| crystal | space group | theory | plasma frequency [eV] |
|---|---|---|---|
| La2MnVS6 | P21/c | ML-r²SCAN | 0.50 |
| Y2InAg | Fm-3m | ML-r²SCAN | 3.22 |
| BaAg5Ga7 | Imm2 | ML-r²SCAN | 4.72 |
| ZrPdRu2Ga4 | P4mm | ML-r²SCAN | 3.97 |